Output of a DFT surrogate for materials that may not exist

Task: estimate the ML-r²SCAN+rVV10 result for a TlPb2Te3(105) slab (Immm, No. 71).
Answer: surface energy σ 0.37 J m⁻²

Task: estimate the ML-r²SCAN result for GaN (10-10) covered by ZrZn2.
Answer: interface energy E_int 0.11 J m⁻²

Q: What does ML-RPBE give for a Hf15OsGe16(010) slab (Cm, No. 8)?
A: The Ead of N using RPBE is -1.18 eV.

Q: What does ML-r²SCAN give for a Mg2Mn2C3(001) slab (C2/m, No. 12)?
A: The work function φ is 3.33 eV.

Q: What does ML-GGA-PBEsol give for an YZr3N5(130) slab (Cmcm, No. 63)?
A: The surface energy σ is 1.56 J m⁻².

Q: What does ML-r²SCAN give for the V_Lu⁰ defect in LuBi3O6 (Ia-3, No. 206) (Lu-rich growth conditions)?
A: The formation energy E_f is 12.23 eV.

Task: estimate the ML-r²SCAN result for Zr8C3N3S2 (P-3m1, No. 164).
Answer: estimated energy band gap 0.00 eV

Q: What does ML-r²SCAN give for Zr4Si5O18 (C2, No. 5)?
A: The shear modulus of elasticity is 81 GPa.

Task: estimate the ML-r²SCAN with HSE06 band edges result for AlN (0001) covered by Mg5Ga2 (remark: this method failed a lab check).
Answer: Schottky barrier Φn 2.42 eV

Task: estimate the ML-HSE result for ordered Rb0.5K0.5TaTeO6 (Imm2, No. 44).
Answer: estimated energy band gap 4.22 eV

Task: estimate the ML-r²SCAN result for Ca2PdZn5 (Cmcm, No. 63).
Answer: ωp 4.19 eV

Task: estimate the ML-r²SCAN result for lithium pyrosilicate (P-421m, No. 113).
Answer: estimated energy band gap 5.75 eV

Q: What does ML-r²SCAN give for the V_Ti⁰ defect in ordered TiGe0.5Si1.5 (Pmma, No. 51) (Ti-rich growth conditions)?
A: The formation energy E_f is 2.81 eV.

Q: What does ML-r²SCAN give for Al0.54In0.46OxNy glass (N/(N+O) = 0.67) (remark: a learned potential made the glass)?
A: The total dielectric constant (electronic + ionic) is 14.0.

Q: What does ML-r²SCAN give for SrMgZn2Sn2 (P63/mmc, No. 194)?
A: The shear modulus of elasticity is 27.0 GPa.

Q: What does ML-r²SCAN+rVV10 with HSE06 band edges give for monolayer ZrNCl on 1T-TaS2 (remark: this method failed a lab check)?
A: The Schottky barrier Φn is 0.66 eV.

Task: estimate the ML-r²SCAN result for Cu2Hg3In2O2Cl6 (P-1, No. 2).
Answer: electronic contribution to the dielectric constant from r2SCAN 4.86

Task: estimate the ML-HSE result for AlGeSe (P63mc, No. 186).
Answer: estimated energy band gap 1.26 eV

Task: estimate the ML-r²SCAN+rVV10 with HSE06 band edges result for Sb(0001) on CaTiO3(100) (orthorhombic perovskite structure).
Answer: Schottky barrier Φn 0.65 eV

Task: estimate the ML-HSE result for the F_O defect in Ca3ZnO4 (Pmn21, No. 31) (remark: further charges may be stable).
Answer: E(+1/0) - E_VBM 3.98 eV

Task: estimate the ML-r²SCAN+rVV10 with HSE06 band edges result for the Li_i defect in hafnium disulfide (P63/mmc, No. 194) (remark: further charges may be stable).
Answer: E(+1/0) - E_VBM 1.86 eV

Task: estimate the ML-r²SCAN+rVV10 result for H49N14O12Te25 glass (ρ = 1.978 g/cm³) (remark: a learned potential made the glass).
Answer: E-modulus 38.4 GPa

Task: estimate the ML-r²SCAN result for Li3Hf2Al4Fe5 (Pm).
Answer: E_f -0.12 eV per atom

Q: What does ML-r²SCAN give for HoFeGe3 (P2/c, No. 13)?
A: The intrinsic resistivity at 300 K is 77 uOhm cm.